Approximate values from a learned model for possibly hypothetical materials.

ML-DFT (r2SCAN) run on scheelite-type neodymium(III) arsenate, (001)-oriented surface (remark: 4f levels left out) finished: ionisation energy = 7.35 eV
ML-r2SCAN, quasi-harmonic to first order run on SrIr6Si4 (space group No. 20) finished: r2SCAN-calculated average linear thermal expansivity at room temperature = 6.4 10⁻⁶/K
ML-DFT (r2SCAN) run on Ca3Pt3W4O21 (space group P42/m) (remark: without LO-TO splitting) finished: highest phonon wavenumber at q = 0 (without LO–TO splitting) = 917 cm^-1
ML-hybrid DFT (HSE06) run on AgBiOS (space group No. 129) finished: electronic contribution to the dielectric constant = 8.7